These calculated values have been blurred a little, so none is exact.

Q: What is the approximate r²SCAN+rVV10 with HSE06 band edges hole barrier from the lower sheet into the upper for a HfSe2/SnS van der Waals heterostructure (remark: this method failed a lab check: barrier for holes)? A: about 0.66 eV.
For La migration by the vacancy mechanism in HfO2 (Pca21, polar orthorhombic, on Hf's site, paired with a vacancy of Hf, charge -5) (remark: The r2SCAN search in 96 sites also met a path whose top is at only about 2.7 eV), the approximate HSE06 hybrid DFT migration barrier (within the (0 1 0) plane) is about 3.79 eV.
According to approximate r2SCAN meta-GGA, the segregation energy (from the interior of Si0.25Ge0.75) for substitutional Tl on Ge or Si sites at the Ge/Si0.25Ge0.75(001) interface (sheet concentration of 1.59×10¹⁴ atoms/cm²) (remark: the alloy is an ordered stand-in) equals -0.10 eV.
Within the approximate HSE06 hybrid DFT approximation, the transition level above valence band (+3/+1) for the silicon–sulfur complex (Si_Ga–S_O) in β-Ga2O3 takes the value 2.0 eV.
Density functional theory with approximate r2SCAN meta-GGA puts the transition level above valence band (+1/0) for the magnesium–gallium complex (Mg_Al–Ga_Al) in corundum (Al2O3) at -0.37 eV.
Turning to vacancy-assisted diffusion of substitutional silicon on silver sites in Ag, the approximate r2SCAN meta-GGA solute-vacancy binding energy (positive if they attract) amounts to about 0.1 eV.
The hole barrier from the lower sheet into the upper for WTeSe on WS2 (remark: this method failed a lab check: barrier for holes), according to approximate r²SCAN+rVV10 with HSE06 band edges, is about 0.0 eV.
The approximate HSE06 hybrid DFT value of the transition level above valence band (0/-1) for the vacancy–aluminum complex (V_Si–Al_Si) in 4H-SiC (remark: Al_Si–v_Si(0) can rearrange into a lower defect; Al_Si–v_Si(-1) can rearrange into a lower defect; Al_Si–v_Si can rearrange into a lower defect) is 0.14 eV.
Within approximate r²SCAN+rVV10 with HSE06 band edges, the hole barrier from the lower sheet into the upper for a SnSe2/SnS van der Waals heterostructure (remark: unreliable, as it has next to no gap; this method failed a lab check: barrier for holes) comes to 0.87 eV.
For the carbon–gallium complex (C_i–Ga_Si) in Si, the approximate HSE06 hybrid DFT binding energy (positive if they attract) (between neutral defects) is 0.84 eV.
